Formula; Space group; Case; Method; Remark; (0/−1) level relative to the valence band maximum [eV]
calcium nitride fluoride; Fd-3m, cubic; carbon-on-nitrogen substitution; ML-r²SCAN with HSE06 band edges; further charges may be stable; 2.09
Zn3O(SO4)2; P21/m; Ni on Zn's site; ML-r²SCAN with HSE06 band edges; further charges may be stable; 4.96